Output of a DFT surrogate (not calculations):

Q: What does ML-r2SCAN with HSE06 band edges give for the Fe3Si–ZnO (000-1) interface (remark: this method failed a lab check)?
A: The electron barrier is -0.26 eV.

Q: What does ML-r2SCAN meta-GGA give for a neutral copper vacancy (V_{Cu}) in CuAgGe2 [P-31c, no. 163] (copper chemical potential at its upper limit)?
A: The defect formation energy is 0.39 eV.

Q: What does ML-HSE06 + spin-orbit coupling give for AlAs0.875P0.125/Hg0.5625Zn0.25Mg0.1875S on InP(001) (remark: this method failed a lab check)?
A: The electron barrier from the first layer into the second is -0.86 eV.

Task: estimate the ML-r2SCAN meta-GGA result for the Rh–Sb exchange defect in LaRh2Sb2 [I4/mmm, no. 139] (charge: 0).
Answer: energy to exchange two nearby atoms 2.56 eV

Task: estimate the ML-r2SCAN meta-GGA result for AlAsPt3Au8 [Pmn21, no. 31].
Answer: shear modulus 28.9 GPa

Task: estimate the ML-r2SCAN meta-GGA result for BaCa2Zr9 [R-3m, no. 166].
Answer: shear modulus 26.6 GPa

Q: What does ML-r2SCAN meta-GGA give for PuZn2NiPt3 [Cmmm, no. 65]?
A: The shear modulus is 64 GPa.

Q: What does ML-r2SCAN+rVV10 give for a stack of two AlGeTe monolayers (remark: this method failed a lab check)?
A: The work of separation is 0.241 J/m².

Q: What does ML-r2SCAN+rVV10 give for ZnH10C14S4N6 [C2/c]?
A: The hole mass is 8.0 m_e.

Q: What does ML-r2SCAN meta-GGA give for DyHo3(BO3)4 [R32, no. 155]?
A: The static permittivity is 12.2.

Q: What does ML-r2SCAN meta-GGA give for HgZnSiSe4 [Ima2, no. 46]?
A: The mean lattice thermal conductivity with one isotope of each element at 300 K by the Boltzmann equation in r2SCAN is 1.40 W/(m K).

Q: What does ML-r2SCAN meta-GGA give for KRb3Se3SBr4O8 [P21/c, no. 14]?
A: The static permittivity is 6.24.

Task: estimate the ML-r2SCAN meta-GGA result for Ba2BiAsO6 [P21/c] (at 300 K).
Answer: isotopically pure lattice thermal conductivity 1.63 W/(m K)

Q: What does ML-HSE06 hybrid DFT give for substitutional fluorine on the oxygen site (F_{O}) in Li4Sn3O8 [P4132, no. 213] (remark: further charges may be stable)?
A: The transition level above valence band (0/-1) is 4.17 eV.

Task: estimate the ML-DD-r2SCANH with spin-orbit coupling result for CuInBe2Te4 [I-4, no. 82].
Answer: predicted band gap 1.65 eV

Task: estimate the ML-r2SCAN meta-GGA result for NaSi [C2/c].
Answer: electronic permittivity 7.66

Q: What does ML-HSE06 hybrid DFT give for Cs2WSe4 [I-42m, no. 121]?
A: The electronic permittivity is 4.38.

Q: What does ML-r2SCAN meta-GGA give for the (10-11) surface of Zn3Ni4Rh2 [R-3m]?
A: The work function is 4.49 eV.

Task: estimate the ML-r2SCAN+rVV10 result for a-Si0.49Zr0.28Ca0.16Zn0.07O1.77 (remark: a learned potential made the glass).
Answer: Young's modulus 83 GPa

Task: estimate the ML-HSE06 hybrid DFT result for amorphous As27Ga17Te41S15 (remark: a learned potential made the glass).
Answer: predicted gap without tail states 1.55 eV

Q: What does ML-r2SCAN meta-GGA give for V2AlSn2 [Cmce, no. 64]?
A: The bulk modulus is 95 GPa.

Q: What does ML-r2SCAN with HSE06 band edges give for substitutional phosphorus on the sulfur site (P_{S}) in Na3VO3S [P21/m, no. 11] (optimal growth conditions for forming the defect) (remark: further charges may be stable)?
A: The formation energy with Fermi level in mid gap is 2.75 eV.

Task: estimate the ML-r2SCAN meta-GGA result for Ti2Mg3Co [R-3m, no. 166].
Answer: energy of formation 0.04 eV per atom

Q: What does ML-r2SCAN+U on a learned potential's paths give for lutetium vacancy diffusion in pyrochlore Mn2Lu2O7 (ion charge: 3, path: the easiest)?
A: The migration barrier is 2.72 eV.